Properties predicted by machine learning for possibly hypothetical materials (not calculations)

ML-DFT-HSE06 run on ZrAg2SeS2 (C2/m), vacancy on the sulfur sublattice (V_{S}) (remark: further charges may be stable) finished: (+1/0) thermodynamic transition level above the valence band edge = 0.62 eV
ML-DFT-HSE06 run on AuGeAs (C2), selenium substituting for arsenic (Se_{As}) (remark: further charges may be stable) finished: (+1/0) thermodynamic transition level above the valence band edge = 0.42 eV
ML-DD-RSH-CAM run on KInAs4 (Pnma), As on In's site (remark: further charges may be stable) finished: (+1/0) thermodynamic transition level above the valence band edge = 0.29 eV
ML-DFT-HSE06 run on Ta6Sr3Si4O26 (P-62m), samarium substituting for strontium (Sm_{Sr}) (remark: further charges may be stable; 4f levels left out) finished: (+1/0) thermodynamic transition level above the valence band edge = 4.78 eV
ML-DFT-HSE06 run on Li3BS3 (Pnma), fluorine substituting for sulfur (F_{S}) (remark: further charges may be stable) finished: (+1/0) thermodynamic transition level above the valence band edge = 2.88 eV
ML-r²SCAN with HSE06 band edges run on GaAgSiO4 (I-4), gallium antisite on the silver site (Ga_{Ag}) (remark: further charges may be stable) finished: (+1/0) thermodynamic transition level above the valence band edge = 2.49 eV
ML-r²SCAN+rVV10 with HSE06 band edges run on PbSr5Se6 (C2/m), selenium antisite on the strontium site (Se_{Sr}) (remark: further charges may be stable) finished: (+1/0) thermodynamic transition level above the valence band edge = 0.65 eV
ML-r²SCAN+rVV10 with HSE06 band edges run on Sr2SiSe4 (Pnma), vacancy on the selenium sublattice (V_{Se}) (remark: further charges may be stable) finished: (+1/0) thermodynamic transition level above the valence band edge = 1.27 eV
ML-r²SCAN with HSE06 band edges run on Ag2InGaO4 (silver indium gallium oxide) (P-3m1, No. 164), Dy replacing Ag (remark: further charges may be stable; 4f levels left out) finished: (+1/0) thermodynamic transition level above the valence band edge = 1.72 eV
ML-DFT-HSE06 run on Cd2GeP4 (Pnma), tellurium substituting for phosphorus (Te_{P}) (remark: further charges may be stable) finished: (+1/0) thermodynamic transition level above the valence band edge = 1.20 eV
ML-r²SCAN+rVV10 with HSE06 band edges run on SnAlLiSe4 (I-4), tin antisite on the lithium site (Sn_{Li}) (remark: further charges may be stable) finished: (+1/0) thermodynamic transition level above the valence band edge = 2.18 eV
ML-r²SCAN with HSE06 band edges run on Sr2BaO3 (Immm), cerium substituting for strontium (Ce_{Sr}) (remark: further charges may be stable) finished: (+1/0) thermodynamic transition level above the valence band edge = 3.89 eV